About these data: all values are estimated by a machine-learned model of the named method and are neither calculated nor measured. Some random noise has been added.

For the complex formed by S at a substitutional site and Cr at a substitutional site in α-Ge, we find the surrogate HSE06 pairing energy (neutral pair from neutral constituents, energy cost of separating the pair) to be 2.2 eV.
Next is the defect in diamond-cubic Ge made by adding a single Pt interstitial to a vacant site bordered by four B in substitutional positions, where surrogate HSE06 puts the trap binding energy (last interstitial only, all species neutral, positive if trapped) at about 3.8 eV.
Surrogate HSE06 binding energy (positive if they attract) (between neutral defects) for interstitial Al next to interstitial Ru in zinc-blende SiGe (F-43m, an ordered alloy): 1.0 eV.
When C on Si's site next to F on Si's site in zinc-blende SiGe (F-43m, an ordered alloy) is treated with surrogate HSE06, the E_bind for neutral pair from neutral constituents (positive if bound) is 0.5 eV.
Checked the surrogate HSE06 incremental interstitial binding energy for the defect in diamond-cubic Ge (Fd-3m) made by adding interstitial Ru to a complex of one vacancy and one As on adjoining lattice sites (remark: all defects neutral) and got about 4.0 eV.
We report the surrogate HSE06 pair binding energy for neutral defects (isolated defects minus complex) for a complex of a substitutional cadmium dopant and a tantalum interstitial defect in diamond cubic Si as about 2.1 eV.
Here the Eb (neutral defects, positive = bound) for substitutional Li paired with substitutional Pd in silicon-I is given by surrogate HSE06 as 1.6 eV.
For reference, the surrogate HSE06 association energy (energy released on pairing) for neutral pair from neutral constituents for Re on Si's site next to Y on Si's site in diamond cubic Si (Fd-3m) is 2.4 eV.
According to surrogate HSE06, the binding energy E_b (isolated defects minus complex) for neutral defects for a Ta–vacancy defect pair (Ta_Si–v_Si) in diamond cubic silicon (No. 227) equals about 3.81 eV.
System: one B atom in an interstitial position held at a complex of one vacancy and four B on adjoining lattice sites in diamond-cubic germanium; functional: surrogate HSE06; interstitial trapping energy (energy before capture minus energy after, neutral charge states throughout): 3.98 eV.
In surrogate HSE06, the total association energy (energy released when the vacancy and all dopants come together, all species neutral) associated with the NGa3V complex in diamond-cubic Ge is 3.19 eV.
The surrogate HSE06 number for the binding energy (positive if they attract) (between neutral defects) of the (Mg(Ge)–Hf(Ge)) defect complex in zinc-blende Si0.5Ge0.5 (long-range-ordered alloy) is about 0.6 eV.
The pairing energy (isolated defects minus complex) for neutral pair from neutral constituents for the Nb–Cl complex (Nb<sub>Si</sub>–Cl<sub>i</sub>) in silicon (Si), according to surrogate HSE06, is 3.29 eV.
The predicted overall cluster binding energy (all species neutral, positive when more stable than the fully separated parts) for a single BeIn2V defect in diamond-cubic Ge (Fd-3m), using surrogate HSE06, is 2.8 eV.
Checked the surrogate HSE06 trapping energy (energy released when the neutral cluster binds one more neutral interstitial) for elemental silicon-I containing the W_i defect attached to a cluster of four B substituted next to a vacancy and got 3.4 eV.
The surrogate HSE06 functional places the complex binding energy (neutral pair from neutral constituents, isolated defects minus complex) for the (Nb_Si + Zr_Ge) complex in zincblende SiGe (chemically ordered alloy) at 2.4 eV.
